{"compound": "melt-quenched amorphous Si₃₂As₁₇Te₂₈Se₂₃", "method": "ML-r2SCAN+D3", "remark": "a learned potential made the glass", "formation energy per atom (ΔE_f) [eV atom⁻¹]": -0.1}
{"compound": "Ca10V6O25", "space_group": "P-3", "method": "ML-DFT-r2SCAN", "predicted energy band gap [eV]": 2.9}
{"compound": "Sr4Ba3Ga", "space_group": "Pmm2", "method": "ML-DFT-r2SCAN", "formation enthalpy [eV atom⁻¹]": -0.1}
{"compound": "CaLi₂GeTe₄", "space_group": "I4̄2m", "system": "(110) face", "method": "ML-r2SCAN+rVV10", "surface formation energy [J/m^2]": 0.4}
{"compound": "Pt₃Sn (111) deposited on Ti₂N (111) (anti-rutile structure)", "method": "ML-r2SCAN+rVV10", "remark": "this method failed a lab check", "W_sep [J/m^2]": 3.4}
{"compound": "Zn₄CuRhLa₂", "space_group": "Amm2", "method": "ML-DFT-r2SCAN", "bulk modulus B [GPa]": 77}
{"compound": "silicon(IV) sulfide", "space_group": "P2₁/c", "system": "sulfur-on-silicon antisite defect, in the growth limit that most favours this defect", "method": "ML-r2SCAN+rVV10 with HSE06 band edges", "remark": "further charges may be stable", "E_form (E_F at midgap) [eV]": 2.1}
{"compound": "PdIr₄Cu₃Ga₂In₆", "space_group": "Pm", "system": "(101) face", "method": "ML-DFT-r2SCAN", "surface formation energy [J/m^2]": 1.2}
{"compound": "Ni₃Nb₂Se₈", "space_group": "Pbam", "system": "nickel hopping between interstitial positions, ion charge: 1, path: the easiest", "method": "ML-r2SCAN on a learned potential's paths", "activation barrier for hopping [eV]": 0.7}
{"compound": "BiBa₃P", "space_group": "Pnma", "method": "ML-r2SCAN+rVV10", "hole effective mass m_p* [m₀]": 1.4}
{"compound": "C₁₀H₁₃NO₃", "space_group": "P1̄", "method": "ML-r2SCAN+rVV10", "electron effective mass [m₀]": 6}
{"compound": "FeB (110) [Pnma] contact to MgGeO₃ (110) [C2/c]", "method": "ML-r2SCAN+rVV10 with HSE06 band edges", "remark": "this method failed a lab check", "n-type SBH [eV]": 0.7}
{"compound": "IrMg₃Ba", "space_group": "Pm3̄m", "system": "(100) face", "method": "ML-DFT-r2SCAN", "E_vac − E_F [eV]": 2.9}
{"compound": "Fe (110) deposited on Sr-terminated SrHfO₃ (101) (orthorhombic perovskite structure)", "method": "ML-r2SCAN+rVV10 with HSE06 band edges", "n-type SBH [eV]": 2.0}
{"compound": "Al (110) [Fm3̄m] contact to CuBSe₂ (101) [I4̄2d]", "method": "ML-r2SCAN+rVV10 with HSE06 band edges", "remark": "this method failed a lab check", "n-type SBH [eV]": 1.6}
{"compound": "melt-quenched amorphous Ge₃₃Se₃₅S₃₂", "method": "ML-r2SCAN+rVV10", "remark": "a learned potential made the glass", "density (d) [g/cm^3]": 3.5}